Calculated results with some random noise added

1. c-silicon, N–F complex (N_Si–Fᵢ): approximate HSE06 pairing energy (isolated defects minus complex) for neutral pair from neutral constituents 2.84 eV
2. orthorhombic hafnium oxide in Pca2₁, Sr–H complex (Sr_Hf–Hᵢ): approximate HSE06 pairing energy (isolated defects minus complex) for (Sr_Hf-Hᵢ) (q = -3) formed from Sr_Hf (q = -2) + Hᵢ (q = -1) 0.58 eV
3. 4H-SiC in P63mc, C on Si's site next to Ge on Si's site: approximate HSE06 pairing energy (isolated defects minus complex) for p-type limit, EF = Ev 0.38 eV
4. alpha-gallium nitride, F–F complex (Fᵢ–Fᵢ): approximate HSE06 (remark: F_i can rearrange into a lower defect) pairing energy (isolated defects minus complex) for (Fᵢ-Fᵢ) (q = -1) formed from Fᵢ (q = -1) + Fᵢ (q = 0) 1.19 eV